amorphous Ta62Hf38 oxynitride with 21% N by ML-r²SCAN (remark: a learned potential made the glass) -> static dielectric constant 22